ML-HSE06 with spin–orbit coupling gives InAs/In0.6875Al0.3125As0.75Sb0.25 on InP(001) (remark: this method failed a lab check) a VBO (first layer relative to the second layer) of -0.1 eV.
ML-HSE06 with spin–orbit coupling gives the Ge1−xSnx (x = 0.09375)/Si1−xGex (x = 0.1875) heterojunction, (001) orientation, at the in-plane lattice constant of Si0.5Ge0.5 (remark: this method failed a lab check) a VBO (first layer relative to the second layer) of 0.9 eV.